Estimates for ideal, clean interfaces

P3̄m1 Ti₂O(0001) deposited on Pna2₁ ZnCl₂(110) / surrogate r2SCAN+rVV10 (remark: this method failed a lab check: work of separation) / work of interfacial separation: 1.78 J m⁻²
I4/mcm Cr₅B₃(112) deposited on P6₃/mmc Zr(101̄0) / surrogate r2SCAN+rVV10 / work of interfacial separation: 4.85 J m⁻²
Fd3̄m Ti₂C(111) deposited on I4₁/amd MoB(001) / surrogate r2SCAN+rVV10 / work of interfacial separation: 5.43 J m⁻²
Pnma PdGe(011) on P63/mmc Zn(0001) / surrogate r2SCAN+rVV10 / work of interfacial separation: 1.45 J m⁻²